Machine-learning estimates for known or invented materials (not first-principles results)

ML-r2SCAN run on monoclinic SnCu3Y2Se6 (#12) finished: real part of the relative permittivity at 633 nm = 10.9
ML-r2SCAN+rVV10 run on La8AlGaP2S4 (P2/m) finished: real part of the relative permittivity at 633 nm = 1.4
ML-r2SCAN run on monoclinic W5NbC3 (#12) finished: real part of the relative permittivity at 633 nm = 1.3
ML-r2SCAN run on rhombohedral AuPtTiZr (#148) finished: real part of the relative permittivity at 633 nm = -3.3